Machine-learning estimates, not calculations

Compound & Symmetry & Case & Theory & Result \\
\hline
C & Fd-3m & single Zn atom replacing C with B substituting for C as its nearest neighbour & ML-estimated HSE06 & binding energy of the pair in charge state +1 2.53 eV \\
α-Al2O3 & - & La on the Al sublattice next to Sr occupying one Al site & ML-HSE06 & energy released by the reaction La_Al(0) + Sr_Al(+1) → La_Al–Sr_Al(+1) 0.77 eV \\
cubic Sc2O3 & Ia-3 & substitutional N on the O sublattice beside Ca on the Sc site & surrogate HSE06 & binding energy with pair and constituents neutral 1.73 eV \\
3C-SiC & - & first-neighbour pair formed by substitutional Cd on the C site and Ti occupying one Si site & ML-predicted HSE06 & binding energy for E_F pinned at mid-gap 0.99 eV \\
cuprite Cu2O & - & complex of a Hf atom occupying a Cu site and S at an O site & ML-predicted HSE06 & binding energy for all-neutral constituents 0.1 eV \\
wurtzite GaN & - & F_N-Mo_Ga complex & surrogate HSE06 & binding energy for F_N(+2) + Mo_Ga(+2) → F_N–Mo_Ga(+4) -1.79 eV \\
cubic zinc sulfide & - & complex formed by a Hf atom occupying a Zn lattice site and the vanadium interstitial & ML-hybrid DFT (HSE06) & binding energy E$_b$ (positive means attraction) for Fermi level in the middle of the gap -0.64 eV \\
monoclinic HfO2 & - & Be_Hf-O_i complex & ML-predicted HSE06 & binding energy evaluated at mid-gap 0.16 eV \\
ceria (CeO2) & Fm-3m & complex of substitutional Cd on the Ce sublattice and a Na atom occupying a Ce site & ML-estimated HSE06 & binding energy (positive if they attract) (Cd_Ce(-2) + Na_Ce(-1) → Cd_Ce–Na_Ce(-3)) 0.51 eV \\
silicon & - & extra, interstitial oxygen atom beside palladium on the silicon site & ML-HSE06 & neutral binding energy 0.57 eV \\
hexagonal La2O3 & P-3m1 & nearest-neighbour pair of substitutional C on the O site and C occupying one O site & surrogate HSE06 & binding energy when E_F lies at mid-gap 2.86 eV \\
zinc-blende InP & - & 1NN complex of the Hf-on-In substitution with the K-on-In substitution & surrogate HSE06 & binding energy (positive if they attract) (Fermi level at the valence band's top) 0.2 eV \\
β-Si3N4 & - & C on Si's site next to interstitial Be & ML-HSE06 & association energy for C_Si(-4) + Be_i(0) → C_Si–Be_i(-4) 3.55 eV \\
zinc-blende GaAs & - & Cd_Ga-In_Ga pair & ML-estimated HSE06 & binding energy (positive if they attract) (Cd_Ga(-1) + In_Ga(0) → Cd_Ga–In_Ga(-1)) -0.03 eV \\
B4 ZnO & - & nearest-neighbour configuration of one Co atom in an interstitial position and substitutional B on the Zn site & ML-HSE06 & defect-pair binding energy for B_Zn(+1) + Co_i(+2) → B_Zn–Co_i(+3) -0.37 eV \\
HfZrO4 & Pc & W_Hf substitutional defect adjacent to a single Cu interstitial, an ordered alloy & estimated HSE06 & energy released by the reaction W_Hf(0) + Cu_i(+1) → W_Hf–Cu_i(+1) 0.44 eV \\
bixbyite In2O3 & Ia-3 & interstitial Li atom directly beside Ca substituting for In & surrogate HSE06 & binding energy (positive if they attract) (Ca_In(-1) + Li_i(+1) → Ca_In–Li_i(0)) 0.56 eV \\
wurtzite AlN & P63mc & Ni_Al substitution beside Ge replacing an Al atom & ML-HSE06 & fixed-charge binding energy for Ge_Al(+1) + Ni_Al(-1) → Ge_Al–Ni_Al(0) 0.52 eV \\
bulk 2H-MoS2 & - & Cu at a site normally held by Mo and C occupying one S site on neighbouring sites & ML-estimated HSE06 & stabilization energy of the pair in C_S(-1) + Cu_Mo(-2) → C_S–Cu_Mo(-3) -0.06 eV \\
zinc-blende GaSb & - & S_Sb-Y_Ga complex & ML-predicted HSE06 & fixed-charge binding energy (q = +1) 0.55 eV \\
2H-WSe2 & - & tin in place of one tungsten atom beside nitrogen replacing a selenium atom & ML-estimated HSE06 & binding energy of the -3 complex -0.74 eV \\
α-BeO & - & P atom occupying a Be site next to a H atom at an interstitial site & estimated HSE06 & binding energy in the neutral charge state 4.6 eV \\
rutile SnO2 & P42/mnm & complex of a V_Sn vacancy and a Cu_i interstitial & ML-estimated HSE06 & binding energy of the +2 complex 2.03 eV \\
crystalline InGaZnO4, with Ga and Zn ordered in rows & - & Sb_Zn substitution paired with Ti replacing a Zn atom & ML-predicted HSE06 & binding energy of the pair in charge state +3 -0.5 eV \\